Predictions of a model fitted to DFT (not simulated directly)

- P-3m1 Sm2O2S(01-11) on Pa-3 PtAs2(100): ML-r2SCAN+rVV10 with HSE06 band edges (remark: 4f levels left out) valence band offset of the film with respect to the substrate -1.63 eV
- Ba6Ag3In (P21/m): ML-r2SCAN, from the Fermi surface average Drude plasma frequency 1.36 eV
- amorphous Y$_{0.49}$Mg$_{0.35}$Nb$_{0.16}$O$_{1.233}$N$_{0.168}$: ML-r2SCAN+rVV10 (remark: a learned potential made the glass) density ρ 4.63 g cm⁻³
- amorphous Ta64Zn23Ti13 oxide: ML-r2SCAN with HSE06's shift (remark: a learned potential made the glass; this method failed a lab check) predicted Tauc gap 4.48 eV
- Fr2Sr3SnTe3I9 (P21/c): ML-r2SCAN+rVV10 incompressibility 15.4 GPa
- CdTe (F-43m), (221) surface: ML-RPBE adsorption energy of atomic carbon at the GGA-RPBE level 4.80 eV
- monoclinic BaI$_2$·2H$_2$O (C2/c): ML-r2SCANh (remark: without LO-TO splitting) ω$_{max}$(Γ) 3546 cm⁻¹
- amorphous Ga$_{30}$Ge$_{21}$Si$_{15}$Se$_{34}$: ML-r2SCAN+D3 (remark: a learned potential made the glass) energy of formation per atom -0.29 eV/atom
- Re (P63/mmc), dilute Hf solute: ML-r2SCAN meta-GGA solution energy E$_{sol}$ (elemental solute reference) 0.28 eV
- MnAl3Au (Im-3m): ML-r2SCAN meta-GGA (remark: without LO-TO splitting) ω$_{max}$(Γ) 360 cm⁻¹
- rhombohedral Sr$_6$LaAl(BO$_3$)$_6$ (10$\bar{1}$4) surface (R$\bar{3}$), from the bulk band edges: ML-HSE06 hybrid DFT ionization energy 6.65 eV
- Mn5Al10Co4Ni3 (Pm-3m): ML-r2SCAN meta-GGA incompressibility 136 GPa